Neural-network predictions for real and hypothetical materials (not calculations):

Formula, Symmetry, Theory, Remark, Result
Ca2Cu2Ga7La, R-3m, ML-r2SCAN, -, sunlight absorbed by an opaque piece 34 %
CrSe5Y6, C2/m, ML-r2SCAN, -, transverse sound speed 2.8 km/s
MnO5Sn2, Cmcm, ML-r²SCAN+U, -, vibrational free energy (600 K) -50 meV/atom
Y6Zn2Pd6Pt, P-6m2, ML-r2SCAN, -, cohesive energy 4.8 eV/atom
amorphous ZnO-SnO2-Ga2O3 (molar ratio 50:33.7:16.3), -, ML-r²SCAN+rVV10, a learned potential made the glass, mean coordination of the cations 4.9
BiSnTi4, C2/m, ML-r2SCAN, -, interband ε2 (5 eV) 10
CuMnRbS2, I-4m2, ML-r2SCAN, -, electron density of states mass 1.0 m_e
Cs6Ra9Cr2Sn3, C2221, ML-r2SCAN, -, bulk over shear modulus 1.8
VGa3Te8, R-3m, ML-r²SCAN+rVV10, -, states at the Fermi level 0.29 per eV per atom
FeV3, Pm-3n, ML-r2SCAN, -, vibrational free energy (50 K) 42 meV/atom
CsLu(HPO4)2, P21/c, ML-HSE06, -, predicted least direct gap 7.2 eV
PSbSi, Pm, ML-r²SCAN+rVV10, -, hole density of states mass 1.1 m_e
NiPt2Sn6, P63/mmc, ML-r2SCAN, -, Curie Weiss temperature 74 K
PV3Zn2, C2/m, ML-r2SCAN, -, reflectance (550 nm) 53 %
C2H6N4O4AsRb, Fdd2, ML-r²SCAN+rVV10 and r²SCAN, -, largest thickness coupling k2 0.5 %
MgHfAu2Sb2, I-42d, ML-r2SCAN, -, Young's modulus 96 GPa